Output of a DFT surrogate for real and hypothetical materials (not calculations)

According to ML-HSEsol, LiTaSiO₅ (Pnma, No. 62) (remark: without LO-TO splitting) has a highest optical phonon frequency at Γ of 1131 1/cm.

At the ML-r2SCAN+rVV10 level, FeMoO₃ (P6₃/mmc, No. 194) (remark: without LO-TO splitting) shows a highest optical phonon frequency at Γ of 696 1/cm.

At the ML-DFT-r2SCAN level, Sr₄PtBO₃N (P4/nmm, No. 129) (remark: without LO-TO splitting) shows a highest optical phonon frequency at Γ of 1338 1/cm.

According to ML-r2SCAN+rVV10, CsS₄ (P2/m, No. 10) (remark: without LO-TO splitting) has a highest optical phonon frequency at Γ of 560 1/cm.

According to ML-r2SCANh, Be4Si2Sn2AsP7 (I-4) (remark: without LO-TO splitting) has a highest optical phonon frequency at Γ of 603 1/cm.

At the ML-r2SCAN0 level, Ba₃ZrO₅ (P4/ncc, No. 130) (remark: without LO-TO splitting) shows a highest optical phonon frequency at Γ of 765 1/cm.

At the ML-DFT-r2SCAN level, Rb₃Bi (Fm-3m, No. 225) (remark: without LO-TO splitting) shows a highest optical phonon frequency at Γ of 105 1/cm.

According to ML-DFT-r2SCAN, Zr₃Pd₄As₄ (I-42m, No. 121) (remark: without LO-TO splitting) has a highest optical phonon frequency at Γ of 250 1/cm.